Approximate values from a learned model for known or invented materials

ML-r2SCAN+rVV10 with HSE06 band edges run on Fm-3m Pb(111) on R-3m Sr3P2O8(0001) (remark: this method failed a lab check) finished: electron barrier = 4.53 eV
ML-r2SCAN+rVV10 with HSE06 band edges run on HfN (100) (Fm-3m)/RbLuSe2 (0001) (R-3m) interface (remark: this method failed a lab check) finished: electron barrier = 2.49 eV
ML-r2SCAN+rVV10 with HSE06 band edges run on YSi2 (10-10) (P6/mmm)/K3AuO (110) (Pm-3m) interface (remark: this method failed a lab check) finished: electron barrier = 0.82 eV
ML-r2SCAN+rVV10 with HSE06 band edges run on Mo2C (010) (Pbcn)/AlSb (110) (F-43m) interface, coincidence cell 2 (remark: this method failed a lab check) finished: electron barrier = 0.99 eV
ML-r2SCAN+rVV10 with HSE06 band edges run on Pm-3m YAg(111) on P63mc CdSe(11-20) (remark: this method failed a lab check) finished: electron barrier = -0.20 eV
ML-r2SCAN+rVV10 with HSE06 band edges run on AcH2 (110) (Fm-3m)/LaOS (201) (Cmce) interface (remark: this method failed a lab check) finished: electron barrier = 0.58 eV
ML-r2SCAN+rVV10 with HSE06 band edges run on Co2FeAl (110) (Fm-3m)/Bi2O2Te (101) (I4/mmm) interface (remark: this method failed a lab check) finished: electron barrier = -0.52 eV
ML-r2SCAN+rVV10 with HSE06 band edges run on NiAs (10-10) (P63/mmc)/Y2SiO5 (11-1) (C2/c) interface (remark: this method failed a lab check) finished: electron barrier = 3.02 eV
ML-r2SCAN+rVV10 with HSE06 band edges run on Pm-3m VIr3(111) on C2/c Bi2Se3O10(110) (remark: this method failed a lab check) finished: electron barrier = 1.78 eV
ML-r2SCAN+rVV10 with HSE06 band edges run on NbIr (100) (P4/mmm)/InGaN2 (010) (Pmc21) [wurtzite (10-10)] interface (remark: this method failed a lab check) finished: electron barrier = -0.12 eV
ML-r2SCAN+rVV10 with HSE06 band edges run on NbSi2 (0001) (P6222)/In4Se3 (010) (Pnnm) interface (remark: this method failed a lab check) finished: electron barrier = 0.06 eV
ML-r2SCAN+rVV10 with HSE06 band edges run on TiAl (101) (P4/mmm)/GaSb (110) (F-43m) interface (remark: this method failed a lab check) finished: electron barrier = 0.32 eV